Estimated by a model fitted to DFT

ML-estimated r2SCAN+rVV10 predicts that Pmmn TaNi3(001) on Fm-3m Cu(111) has a work of separation of 4.1 J m-2.

ML-estimated r2SCAN+rVV10 predicts that IrGe(011) (Pnma)/Bi2Se3(0001) (R-3m) (remark: this method failed a lab check: work of separation) has a work of separation of 0.6 J m-2.

ML-estimated r2SCAN+rVV10 predicts that Zr3AlN(021) (Cmcm)/Hf3Te2(001) (I4/mmm) has a work of separation of 1.45 J m-2.

ML-estimated r2SCAN+rVV10 gives B(01-12) (R-3m)/GaN(10-10) (P63mc) a work of separation of 2.79 J m-2.

ML-estimated r2SCAN+rVV10 gives Pd2B(010) (Pnnm)/Ca(110) (Fm-3m) a work of separation of 2.88 J m-2.

ML-estimated r2SCAN+rVV10 gives SiO2(101) (I-42d)/B(10-11) (R-3m) a work of separation of 3.25 J m-2.

ML-estimated r2SCAN+rVV10 gives rutile-type RuO2(110) covered by CuPd(110) (remark: this method has passed no lab check, and failed one on pairs that react) a work of separation of 1.79 J m-2.

ML-estimated r2SCAN+rVV10 gives I4/mmm HfH2(101) on P42/mnm CoGa3(111) a work of separation of 2.29 J m-2.